{"formula": "Na6HF5", "sg": "C2/m", "xc": "ML-r2SCAN+rVV10", "electron density of states mass [m_e]": 1.12}
{"formula": "Sr2SiO4 (distrontium silicate)", "sg": "Ama2", "xc": "ML-r2SCAN+rVV10", "electron density of states mass [m_e]": 0.47}
{"formula": "BaRaLa4O8", "sg": "Pnma", "xc": "ML-DFT (r2SCAN)", "electron density of states mass [m_e]": 0.87}
{"formula": "RbKUBr6", "sg": "P-42m", "xc": "ML-r2SCAN+U+rVV10", "electron density of states mass [m_e]": 13.7}
{"formula": "Li2Sc2ZrSe6", "sg": "C2/m", "xc": "ML-DFT (r2SCAN)", "electron density of states mass [m_e]": 1.42}
{"formula": "MgIn2NbF6", "sg": "Fm-3m", "xc": "ML-r2SCAN+U", "electron density of states mass [m_e]": 0.72}
{"formula": "CaSrSi2O6", "sg": "P-1", "xc": "ML-r2SCAN+U", "electron density of states mass [m_e]": 0.47}
{"formula": "KBeAs", "sg": "P63/mmc", "xc": "ML-r2SCAN+rVV10", "electron density of states mass [m_e]": 1.48}
{"formula": "TlScCdCl6", "sg": "P312", "xc": "ML-r2SCAN+rVV10", "electron density of states mass [m_e]": 6.5}
{"formula": "BaSr3WCN6", "sg": "C2/c", "xc": "ML-r2SCAN+rVV10", "electron density of states mass [m_e]": 1.59}
{"formula": "Li2Al2GeO6", "sg": "C2/m", "xc": "ML-DFT (r2SCAN)", "electron density of states mass [m_e]": 0.55}
{"formula": "Ra2SnTe3", "sg": "Immm", "xc": "ML-r2SCAN+rVV10", "electron density of states mass [m_e]": 1.23}
{"formula": "Mn5OF11", "sg": "P1", "xc": "ML-r2SCAN+U", "electron density of states mass [m_e]": 3.7}
{"formula": "RbUPo2", "sg": "P63/mmc", "xc": "ML-r2SCAN+rVV10", "electron density of states mass [m_e]": 0.76}
{"formula": "Cs3NiO4", "sg": "Pbam", "xc": "ML-r2SCAN+rVV10", "electron density of states mass [m_e]": 15.5}
{"formula": "C6H16Cl4ZnN2", "sg": "C2/c", "xc": "ML-r2SCAN+rVV10", "electron density of states mass [m_e]": 1.16}
{"formula": "In3Cu4Pd2O12", "sg": "Amm2", "xc": "ML-r2SCAN+U", "electron density of states mass [m_e]": 2.36}
{"formula": "Mg2(AlO3)F", "sg": "Pnma", "xc": "ML-DFT (r2SCAN)", "electron density of states mass [m_e]": 0.43}
{"formula": "La2I3Cl3", "sg": "Amm2", "xc": "ML-r2SCAN+rVV10", "electron density of states mass [m_e]": 4.0}
{"formula": "Mg3Be2SiON4", "sg": "P3m1", "xc": "ML-DFT (r2SCAN)", "electron density of states mass [m_e]": 0.47}
{"formula": "Lu3NbO7", "sg": "P-1", "xc": "ML-DFT (r2SCAN)", "electron density of states mass [m_e]": 4.9}
{"formula": "SrY2O4 (strontium yttrate)", "sg": "Pnma", "xc": "ML-DFT (r2SCAN)", "electron density of states mass [m_e]": 0.89}
{"formula": "C18H14Cl4N2O6", "sg": "P-1", "xc": "ML-r2SCAN+rVV10", "electron density of states mass [m_e]": 7.9}
{"formula": "Hf3Sn2Se8", "sg": "C2/m", "xc": "ML-r2SCAN+rVV10", "electron density of states mass [m_e]": 1.02}